Estimates, from a fitted model

Columns: ML-estimated highest zone-center phonon frequency [cm⁻¹]; ML-estimated CTE [10⁻⁶/K]; ML-estimated enthalpy of formation ΔH_f [eV/at.]; ML-estimated thermal conductivity [W/(cm K)]
NiAgC2 = 1300 11.3 0.37 0.192
RbMnTe4 = 210 25.4 -0.53 0.0079
Fe0.02Cr0.98O2 = 700 6.6 -2.1 0.113
AlLaOSe2 = 630 12.7 -2.3 0.0179
BeAs2 = 540 7.5 -0.25 0.220
Sr2ScFe0.98Al0.02O5 = 720 10.6 -3.0 0.0468
HoZrGe = 220 9.8 -0.8 0.109
AgCo(SO4)2 = 1200 11.6 -1.3 0.0209
AgBO2 = 1400 15.3 -1.7 0.0289
Yb11Si3C8 = 710 11.7 -0.50 0.0435
Li2P2WO9 = 1200 14.1 -2.5 0.0264
Rb3NdH6 = 1200 23.3 -0.40 0.0170
SnTe2 = 170 14.6 -0.21 0.0166
Ag3MoPO3 = 850 14.9 -1.1 0.0126
RbAgCl3 = 260 32.4 -1.2 0.065
Gd0.6Pr0.4F3 = 510 14.1 -4.4 0.0239
Ba2ZnTeO6 = 720 13.3 -2.4 0.0311
Ca2ScNbO1.2Se4.8 = 500 13.9 -2.0 0.0117
CsYBaTe3 = 160 19.9 -1.7 0.0092
ScGa2Si3 = 370 12.5 -0.30 0.268
La0.1Gd0.9 = 120 11.8 -0.10 0.061
PrSi5 = 470 8.0 -0.24 0.065
NdSc3(GaO3)4 = 740 8.2 -3.1 0.0381
Eu2Sc2MnI2O12 = 780 10.0 -2.5 0.0192
Li2Te2CuO8 (space group P-1) = 820 13.7 -1.5 0.0351
Ho2Te3 = 160 12.2 -1.6 0.0136
Ni4.85As0.15Ge3 = 320 13.9 -0.31 0.111
Ca0.0186Fe0.9114O = 460 12.8 -1.5 0.053
ScAsO4 = 910 6.1 -2.6 0.093
MnNbS5 = 490 14.2 -0.9 0.0230
NdCoO2 = 520 11.6 -2.5 0.0358
Ir0.36Pt0.54Sb0.84Se = 240 9.3 -0.54 0.0292